{"formula": "monoclinic Mo6Ta6Au4Ge2C9 (001) surface", "sg": "C2/m", "xc": "an ML model of the study of adsorption in HSE06+D4 (starting from r²SCAN's structures)", "E_ads(C) from HSE06+D4 [eV]": 4.10}
{"formula": "orthorhombic ScTi2GeRh2Al3", "sg": "Amm2", "xc": "ML-r2SCAN", "rigidity modulus [GPa]": 67}
{"formula": "tetragonal Co2MnSi2 (001) surface", "sg": "I4/mmm", "xc": "ML-RPBE", "ΔE_O (RPBE) [eV]": -0.57}
{"formula": "trigonal OsLa11NaBr3O18", "sg": "P-3", "xc": "ML-PBE0", "remark": "without LO-TO splitting", "ω_max(Γ) [cm^-1]": 639}
{"formula": "Cr(110) on top of NbSi2(0001) (C40 structure)", "xc": "ML-r²SCAN+rVV10", "remark": "this method failed a lab check", "W_sep [J/m²]": 4.43}
{"formula": "tetragonal tin (Sn)", "sg": "I41/amd", "case": "dilute Pt impurity", "xc": "ML-r2SCAN", "impurity solution energy relative to its pure element [eV]": -0.53}
{"formula": "β-(InxGa1−x)2O3 (x = 0.125)–β-AlGaO3 heterointerface grown on β-Al0.75Ga1.25O3(010)", "xc": "an ML model of a dielectric-dependent hybrid + spin-orbit coupling", "remark": "this method failed a lab check", "valence band offset ΔE_v (positive if lower in β-AlGaO3) [eV]": 0.01}
{"formula": "SmCrO4Br", "sg": "C2/m", "case": "(131) surface", "xc": "ML-r²SCAN+rVV10", "surface energy σ [J/m²]": 0.50}
{"formula": "amorphous As50Al25Te25", "xc": "ML-r²SCAN with HSE06's shift", "remark": "a learned potential made the glass; this method failed a lab check", "estimated Tauc optical gap [eV]": 1.18}
{"formula": "hexagonal In3Mg6Ba2", "sg": "P-62m", "case": "In–Ba antisite pair, charge: 0", "xc": "ML-r2SCAN", "formation energy of a close antisite pair [eV]": 1.83}
{"formula": "a-Ru9Ta", "xc": "ML-r2SCAN", "remark": "a learned potential made the glass", "dens. [g/cm³]": 11.11}
{"formula": "CsDyZnSe3", "sg": "Cmcm", "case": "(010) surface", "xc": "ML-r2SCAN", "remark": "4f levels left out", "ionization potential [eV]": 3.02}